Compound, Space group, Theory, Remark, Predicted E_gap [eV]
La2GaSbN4, Pmn21, ML-HSE06 hybrid DFT, -, 1.3
Co4Se2S3, C2/m, ML-HSE06 hybrid DFT, -, 0.0
YSc3Te2, C2/m, ML-HSE06 hybrid DFT, -, 0.0
CdAlRhO4, P4122, ML-HSE06 hybrid DFT, -, 3.2
Zn2PuSiAs4, I-4, ML-HSE06 hybrid DFT, -, 0.4
Sr2Ca2Nb2AlRhO12, P-1, ML-HSE06 hybrid DFT, -, 2.9
Mg8Ni2AgSb2Te7Br3, P-1, ML-HSE06 hybrid DFT, -, 0.8
SrV2O6, I4mm, ML-GW (G₀W₀@HSE06), -, 4.0
K3SiTe3, C2/m, ML-HSE06 hybrid DFT, -, 2.6
Li2MnAlSe4, I-42m, ML-HSE06 hybrid DFT, -, 0.0
C18H34B2FeN2, P-1, ML-HSE06 hybrid DFT, -, 4.7
In11S16, P-4m2, ML-HSE06 hybrid DFT, -, 0.0
SrMnP9IN16, P-1, ML-HSE06 hybrid DFT, -, 4.5
RbAgMoCl6, P312, ML-HSE06 hybrid DFT, -, 1.1
KSi2N3, P31, ML-HSE06 hybrid DFT, -, 5.0
Bi2TeS2, Im-3m, ML-HSE06 hybrid DFT, -, 1.0
RaNb(PO4)2, P-1, ML-HSE06 hybrid DFT, -, 2.3
KCaZnAlO4, I-4, ML-HSE06 hybrid DFT, -, 4.8
CdFe4BiTeS5, Pmn21, ML-HSE06 hybrid DFT, -, 1.7
Mg2MnPd3, P21/c, ML-HSE06 hybrid DFT, -, 0.0
BaU3CFe3, Pm-3m, ML-HSE06 hybrid DFT, -, 0.0
Rb4Sm3YTe2Se12, P212121, ML-HSE06 hybrid DFT, 4f levels left out, 1.8
Ba2LaS3, P-3m1, ML-HSE06 hybrid DFT, -, 0.0
Sr2BiAlO6, P-3m1, ML-HSE06 hybrid DFT, -, 2.4
CaInSnH, P3m1, ML-HSE06 hybrid DFT, -, 0.7
Rb2BaSnSe4, P212121, ML-HSE06 hybrid DFT, -, 2.8
ZnTe4SeO10F4, Pm, ML-G0W0 with spin-orbit coupling, -, 5.6
CuPtS2, Pmna, ML-HSE06 hybrid DFT, -, 0.1
Ti3Fe4N2Si2, Immm, ML-HSE06 hybrid DFT, -, 0.0
LiYBe2H8, P-3m1, ML-HSE06 hybrid DFT, -, 4.0
AlRhO3, Pnma, ML-HSE06 hybrid DFT, -, 3.3
ZnPtGa2O6, Cmmm, ML-HSE06 hybrid DFT, -, 2.8